Compound, Theory, Remark, Work of separation [J/m²]
cubic VTc (110)/trigonal ditantalum nitride (10-10), ML-r2SCAN+rVV10, this method failed a lab check, 4.61
cubic PrHg (110)/magnesium selenide (110) [F-43m], ML-r2SCAN+rVV10, this method failed a lab check, 1.04